# Estimates from a network trained on simulations for real and hypothetical materials

We ran ML-r2SCAN with HSE06 band edges on the point defect Te_{i} in Bi2TeO6 [P2_1/c] (under the most favorable growth conditions for the defect) (remark: further charges may be stable) and found that its formation energy with Fermi level in mid gap is 3.35 eV. We ran ML-PBEsol + SOC on Sn2GeAs3Se3 [P2] and found that its phonon-limited resistivity at 300 K is 60 μΩ cm. When ordered CaMg0.5Zn3.5 [P-4m2] is calculated with ML-r2SCAN meta-GGA, the predicted band gap is 0.00 eV. When Mg vacancy in MgHg7Se8 [F-43m] (in the growth that favours it most) is calculated with ML-r2SCAN with HSE06 band edges (remark: further charges may be stable), the formation energy with Fermi level in mid gap is 1.20 eV. We ran ML-r2SCAN+rVV10 on the TiN (001)/B-terminated NbB2 (0001) (aluminium diboride type) interface (remark: this method failed a lab check) and found that its work of separation is 2.32 J/m². We ran ML-r2SCAN meta-GGA on the (0001) surface of Li2Fe2P [R-3m] and found that its work function is 2.41 eV. When the Bi(N3)3(010) surface [P-1] is calculated with ML-r2SCAN meta-GGA, the surface energy is 0.16 J/m². When the K4CdSbP(0001) surface [R3m] is calculated with ML-r2SCAN+rVV10, the ionization energy is 2.52 eV. When CuCrSe4 [P2/m] is calculated with ML-r2SCAN meta-GGA, the predicted band gap is 0.00 eV. When Zr2ZnC [P6_3/mmc] is calculated with ML-r2SCAN meta-GGA, the phonon-limited resistivity at 300 K is 53 μΩ cm. When non-crystalline Si0.39Zr0.27Sc0.26Al0.08O1.83 is calculated with ML-r2SCAN+rVV10 (remark: a learned potential made the glass), the density is 3.61 g/cm³. We ran ML-r2SCAN meta-GGA on ZnSnWS6 [P-31c] and found that its bulk modulus is 36.9 GPa. When interstitial H diffusion in Pr(HF)(RhF4)2F [P2_1/m] (ion charge: 1, path: the easiest) is calculated with ML-r2SCAN on a learned potential's paths, the migration barrier is 0.54 eV. We ran ML-r2SCAN meta-GGA on Ti2Po [P4/nmm] and found that its phonon-limited resistivity at 300 K is 101 μΩ cm. We ran ML-r2SCAN meta-GGA on non-crystalline Ti0.89W0.11O2.11 (remark: a learned potential made the glass) and found that its static dielectric constant is 28.9. When Na4Be3(PO4)3Br [P-43n] is calculated with ML-r2SCAN meta-GGA (remark: without LO-TO splitting), the highest zone-center phonon is 1165 cm⁻¹. When monolayer h-BN on ZrSiTe is calculated with ML-r2SCAN+rVV10 with HSE06 band edges (remark: this method failed a lab check), the electron barrier is 3.74 eV. We ran ML-r2SCAN+rVV10 on amorphous Ti77Ba23 oxide (remark: a learned potential made the glass) and found that its formation energy is -3.38 eV/atom. We ran ML-r2SCAN on a learned potential's paths on interstitial O diffusion in tetragonal MnV2O4 [I4_1/amd] (path: the easiest) and found that its migration barrier is 0.34 eV. We ran ML-r2SCAN meta-GGA on the Sr3Bi2O6(101) surface [I4/mmm] and found that its ionization energy is 3.75 eV. When bilayer TlTe3 is calculated with ML-r2SCAN+rVV10 (remark: this method failed a lab check), the work of separation is 0.403 J/m². When the hexagonal PtSn (10-10)/tetragonal Cu2CdSiTe4 (103) interface is calculated with ML-r2SCAN+rVV10 with HSE06 band edges (remark: this method failed a lab check), the electron barrier is 0.72 eV. We ran ML-r2SCAN meta-GGA on the interface between VRh and F-terminated diamond (001) and found that its interface energy is -1.86 J/m². We ran ML-r2SCAN and r2SCAN+rVV10 on Rb12SbAs3S16 [P3m1] and found that its static dielectric constant is 6.30. We ran ML-r2SCAN, quasi-harmonic to first order on GdPuAl2Hg2S4 [P4/mbm] and found that its mean linear thermal expansion at 300 K by r2SCAN is 14.0 10⁻⁶/K. When the BaSnO3–LaGaxSc1−xO3 (x = 0.5) heterointerface grown on PbTiO3(001) is calculated with an ML model of a dielectric-dependent hybrid + SOC (remark: this method failed a lab check), the hole barrier from the first layer into the second is -0.70 eV. We ran ML-r2SCAN meta-GGA on amorphous La34Al33Ta20Si13 oxide (remark: a learned potential made the glass) and found that its predicted gap with tail states is 4.22 eV. When an orthorhombic MgGeN2 (010)/monoclinic As2Se3 (010) heterostructure is calculated with ML-r2SCAN+rVV10 with HSE06 band edges, the valence offset (film less substrate) is -1.14 eV. When U3Cu3Sb4 [I-43d] is calculated with ML-r2SCAN meta-GGA, the formation energy is -0.47 eV per atom. We ran ML-r2SCAN+U on Sr2V3O8(OH) [P2_1/m] and found that its electron effective mass is 12.0 electron masses. We ran ML-r2SCAN+rVV10 on CuAu(101) on KCl(001) (rock salt structure) (remark: this method failed a lab check) and found that its work of separation is 0.40 J/m². We ran ML-r2SCAN meta-GGA on NiRe on an a-SiO2 substrate (remark: a learned potential made the glass) and found that its unrelaxed work of separation is 0.80 J/m².